Properties predicted by machine learning for known or invented materials (not simulated directly)

When the (001) surface of BiSiSe (P4/nmm) is calculated with ML-r2SCAN+rVV10, the surface energy is 0.18 J/m².